formula & space group & case & functional & remark & result \\
\hline
Cr$_{3}$Ge on top of 4H-SiC(0001) & - & - & ML-r²SCAN with HSE06 band edges & this method failed a lab check & n-type barrier height 1.09 eV \\
CrTaSe & P4/nmm & (110) surface & ML-DFT-r2SCAN & - & E$_{surf}$ 0.93 J m-2 \\
BiSb$_{2}$Se$_{5}$ & P2$_{1}$/m & - & ML-r²SCAN+rVV10 & - & estimated energy gap 0.05 eV \\
ZnNiOSe & P6$_{3}$mc & (11$\bar{2}$0) surface plane & ML-r²SCAN+rVV10 & - & E$_{surf}$ 0.72 J m-2 \\
Sr$_{3}$Ga$_{2}$P$_{4}$ & C2/c & Si atom occupying a Ga lattice site & ML-DFT-HSE06 & further charges may be stable & (0/−) thermodynamic transition level above the valence band edge 1.65 eV \\
Pt$_{2}$P$_{2}$O$_{7}$ & P2$_{1}$/c & - & ML-r²SCAN+U & - & bulk modulus K 59 GPa \\
BaInTiNbO$_{6}$ & R3m & - & ML-r²SCAN+rVV10 & - & electron band mass 0.99 m_e \\
amorphous Sb38Y36Ta14Ti12 oxide & - & - & an ML model of a learned potential & - & density ρ 5.20 g/cm3 \\